Calculated results with some random noise added

approximate HSE predicts that a H interstitial defect adjacent to Mg substituting for Hf in monoclinic HfO<sub>2</sub> (remark: the host may rearrange around Mg_Hf–H_i(+1)) has an E<sub>b</sub> for Mg<sub>Hf</sub><sup>×</sup> + H<sub>i</sub><sup>•</sup> ⇌ (Mg<sub>Hf</sub>–H<sub>i</sub>)<sup>•</sup> (positive if bound) of 0.37 eV.